Predictions of a model fitted to DFT for materials that may not exist (not first-principles results).

## tin selenide (SnSe) [Cmcm, no. 63]
ML-r2SCAN meta-GGA results
density: 5.93 g/cm³

## Bi5 O6 Sc5 Se9 [R3c, no. 161]
ML-r2SCAN+rVV10 results
density: 6.74 g/cm³

## La6RuCl10 [P21]
ML-r2SCAN+rVV10 results
density: 4.28 g/cm³

## Tb-Pt-Zn compound Tb2PtZn [P2_1/m, no. 11]
ML-r2SCAN meta-GGA results
density: 10.6 g/cm³